Properties predicted by machine learning (not first-principles results):

NaNbxSb1−xO3 (x = 0.75)/lanthanum scandate heterojunction on a (001) Ca0.5Pb0.5HfO3 substrate
functional: an ML model of a dielectric-dependent hybrid+SOC
remark: this method failed a lab check
Ev(first layer) - Ev(second layer): 0.03 eV

strontium/c-BN (110)
functional: ML-r2SCAN
γ_int: 2.61 J/m2